Machine-learning estimates, not calculations

At the ML-r2SCAN level, migration of interstitial C in GeO2 [P42/mnm] (rutile, charge +4) shows a rate-limiting migration barrier of 1.19 eV.